Surrogate-model predictions

At the surrogate r²SCAN+rVV10 level, an I41md NbAs(101)/Pm-3m RbHgF3(100) junction (remark: this method failed a lab check: work of separation) shows a separation work of 2.55 J m-2.
At the surrogate r²SCAN+rVV10 level, Ir(111) on BaO(001) (rock salt structure) (remark: this method failed a lab check: a work of adhesion's change between two substrates) shows an ideal work of separation (W_sep) of 0.95 J m-2.
According to surrogate r²SCAN+rVV10, a P63/mmc Mg(10-11)/P-3m1 La2O2Se(01-11) junction (remark: this method failed a lab check: work of separation) has a separation work of 0.7 J m-2.
According to surrogate r²SCAN+rVV10, a Pm-3n Nb3Te(111)/Cmcm ScSi(001) junction has a separation work of 3.1 J m-2.